ML-r2SCAN meta-GGA gives CaNb2Zn2Pt3 (Imm2) (remark: without LO-TO splitting) a highest-frequency Γ mode without LO–TO splitting of 266 cm^-1.
ML-r2SCAN meta-GGA predicts that Zn2Au2O5 (P63/mmc) (remark: without LO-TO splitting) has a highest-frequency Γ mode without LO–TO splitting of 682 cm^-1.
ML-r2SCAN meta-GGA predicts that NaLi7Pt4Br3F21 (Cc) (remark: without LO-TO splitting) has a highest-frequency Γ mode without LO–TO splitting of 626 cm^-1.
ML-r2SCAN+rVV10 gives Cs6Mg2HgGe3Te12 (P63/mmc) (remark: without LO-TO splitting) a highest-frequency Γ mode without LO–TO splitting of 285 cm^-1.
ML-r2SCAN meta-GGA predicts that Cs2Na3Li25Zn15S30 (Cc) (remark: without LO-TO splitting) has a highest-frequency Γ mode without LO–TO splitting of 469 cm^-1.
ML-r2SCAN meta-GGA gives cupric phosphate (Ccce) (remark: without LO-TO splitting) a highest-frequency Γ mode without LO–TO splitting of 1115 cm^-1.
ML-PBEsol+U predicts that MnGaMoRhO8 (Pbcn) (remark: without LO-TO splitting) has a highest-frequency Γ mode without LO–TO splitting of 811 cm^-1.
ML-r2SCAN meta-GGA predicts that CuAl3As2Se2 (P-4m2) (remark: without LO-TO splitting) has a highest-frequency Γ mode without LO–TO splitting of 404 cm^-1.
ML-r2SCAN+rVV10 gives SrAu2GaSe4 (C2221) (remark: without LO-TO splitting) a highest-frequency Γ mode without LO–TO splitting of 267 cm^-1.
ML-r2SCAN meta-GGA gives Ba3WO5Cl2 (Cmcm) (remark: without LO-TO splitting) a highest-frequency Γ mode without LO–TO splitting of 903 cm^-1.
ML-r2SCAN meta-GGA gives ordered Mg0.5Zn0.5Ag (Fm-3m) (remark: without LO-TO splitting) a highest-frequency Γ mode without LO–TO splitting of 227 cm^-1.
ML-r2SCAN meta-GGA gives Bi3AsTe3S3 (Cm) (remark: without LO-TO splitting) a highest-frequency Γ mode without LO–TO splitting of 271 cm^-1.